Output of a DFT surrogate for materials that may not exist.

SiO2(01-11) [P3221] on a Bi2OS2(001) [P4/nmm] substrate by ML-r²SCAN+rVV10 with HSE06 band edges => ΔEv (SiO2 relative to Bi2OS2) -3.1 eV
Pd(111) on HfSiO4(100) (zircon structure) by ML-r²SCAN+rVV10 (remark: this method failed a lab check) => W_sep 1.0 J m⁻²
Sc7B3SbTeC2 (P-3m1), neutral Te vacancy, Te-rich by ML-DFT (r2SCAN) => defect formation enthalpy ΔHf 2.8 eV
CuLaO2 (Pa-3) by ML-r²SCAN+rVV10 => ΔHf -2.5 eV per atom
amorphous Ga58Ge8As34 (at.%) by ML-r²SCAN+D3 (remark: a learned potential made the glass) => E_form -0.4 eV per atom
Zr6Ta3Nb9Si3Pd (P-62m) by ML-DFT (r2SCAN) => B0 160 GPa
PdCu3 on a 3C-SiC(001) substrate by ML-r²SCAN with HSE06 band edges (remark: this method failed a lab check) => Schottky barrier to the conduction band 0.7 eV
NbMnO2 (P63/mmc), (10-10) slab by ML-DFT (r2SCAN) => ionization energy 3.8 eV
bilayer WAg2Se4 by ML-r²SCAN+rVV10 (remark: this method failed a lab check) => work of separation W_sep 0.28 J m⁻²
Ta3V3Ru2S12 (P6mm) by ML-DFT (r2SCAN) => ωp 0.8 eV
Cr(NH3)3Br3 (P-1) by ML-r²SCAN+U+rVV10 => electron effective mass m* 6 mₑ
amorphous Ga32Sb54Te14 by ML-r²SCAN+D3 (remark: a learned potential made the glass) => estimated Eg (without band tails) 1.2 eV
4H-SiC channel with a Dy2Zr2O7 dielectric by ML-r²SCAN with hybrid band edges (remark: a learned potential made the glass; this method failed a lab check; 4f levels left out) => ΔEc (Dy2Zr2O7 relative to 4H-SiC) 0.2 eV
amorphous (Al2O3)0.471(SrO)0.456(SiO2)0.074 by ML-DFT (r2SCAN) (remark: a learned potential made the glass) => E_form -3.2 eV per atom
BaMn2O4 (Pbcn), (130) surface by ML-r²SCAN+U => ionization energy 4.2 eV
amorphous Hf0.91Al0.09O1.3N0.43 by ML-r²SCAN+rVV10 (remark: a learned potential made the glass) => volumetric mass density 9.4 g/cc
Ga0.625Al0.375N/Ga0.625In0.375N interface, strained to In0.0625Al0.6875Ga0.25N (0001) by ML-HSE06 + spin-orbit coupling (remark: this method failed a lab check) => ΔEv (Al0.375Ga0.625N relative to In0.375Ga0.625N) -0.7 eV
Cu2TaBaAs3 (Pnma), (010) slab by ML-optB86b-vdW => surface energy 0.7 J m⁻²
GeSi3 (P-4m2), interstitial Al atom by an ML model of the study of a defect (r²SCAN, against HSE06's band edges) (remark: further charges may be stable) => defect formation energy for a midgap Fermi level, minimized over the allowed atomic chemical potentials 3.1 eV
amorphous Sb25Se49S26 by ML-r²SCAN+rVV10 (remark: a learned potential made the glass) => E_form -0.1 eV per atom
WIr3 on a H-terminated diamond(111) substrate by ML-DFT (r2SCAN) => interfacial energy γ 2.0 J m⁻²
ZnHgS2 (P-4m2), substitutional La on the Hg site by ML-DD-RSH-CAM (remark: further charges may be stable) => (0/+1) donor level above the valence band 2.0 eV
P63/mmc CrSb(10-10) on P-3m1 BaMg2As2(0001) by ML-r²SCAN+rVV10 with HSE06 band edges (remark: this method failed a lab check) => Schottky barrier to the conduction band 0.8 eV
MgZn7O8 (Cm), Sc on Mg's site by ML-hybrid DFT (HSE06) (remark: further charges may be stable) => (0/+1) donor level above the valence band 2.8 eV